Learned estimates of DFT results for real and hypothetical materials

| crystal | space group | theory | cohesive energy [eV/atom] |
|---|---|---|---|
| La3ZrSe | #15 | ML-r2SCAN meta-GGA | 4.8 |
| MgTi3Hf4 | #221 | ML-r2SCAN meta-GGA | 5.0 |
| Ac2NdGaO6 | #155 | ML-r2SCAN meta-GGA | 6.4 |
| CsRhSb | #14 | ML-r2SCAN meta-GGA | 3.4 |
| Zn2Ge3O8 | #10 | ML-r2SCAN meta-GGA | 4.6 |
| Ta3Mo4Cr | #123 | ML-r2SCAN meta-GGA | 6.3 |
| NdGa7O8F8 | #2 | ML-r2SCAN meta-GGA | 4.9 |
| YFe2RuB2 | #166 | ML-r2SCAN meta-GGA | 5.7 |
| Cs2Lu2Mg3Sc2Se10 | P21/m | ML-r2SCAN+rVV10 | 4.5 |
| La4Ge | #87 | ML-r2SCAN meta-GGA | 4.3 |
| La3In15Si4Pd9W | #65 | ML-r2SCAN meta-GGA | 4.0 |
| K4Ce3TmAl8 | #166 | ML-r2SCAN+rVV10 | 3.4 |